Surrogate-model predictions

monoclinic ZrO2 (P21/c), La-on-Zr substitution immediately neighbouring the Zr vacancy by estimated HSE06 (remark: shallow levels aren't counted) -> ε(-1/-3) − E_V 2.13 eV
ZrSiO4 (I41/amd), first-neighbour pair formed by substitutional Sc on the Si site and substitutional In on the Si site by estimated HSE06 (remark: shallow levels aren't counted) -> (-1/-2) level measured from the valence band maximum 1.18 eV
4H-SiC (P63mc), P on C's site next to interstitial vanadium (V, which isn't a vacancy) by ML-HSE (remark: shallow levels aren't counted) -> donor level (1+/0) above E$_v$ 2.5 eV
diamond cubic Si, Co_i-Na_i pair by estimated HSE06 (remark: shallow levels aren't counted) -> thermodynamic +1/0 level above the valence band 1.02 eV
wurtzite AlN, As substituting for N paired with Mg on the Al site by surrogate HSE06 (remark: shallow levels aren't counted) -> transition level above valence band (0/-1) 2.27 eV
2H-MoS2 (P63/mmc), La substituting for Mo paired with an O atom occupying a S site by ML-predicted HSE06 (remark: shallow levels aren't counted) -> energy of the 0/-1 transition above the valence band top 0.31 eV
alpha-Al2O3 (R-3c), Sn on Al's site next to interstitial O by ML-predicted HSE06 (remark: shallow levels aren't counted) -> transition level above valence band (-1/-3) 6.43 eV
α-quartz SiO2 (P3221), Cu_i-F_i complex by surrogate HSE06 (remark: shallow levels aren't counted) -> transition level for +1/0 relative to the VBM 2.53 eV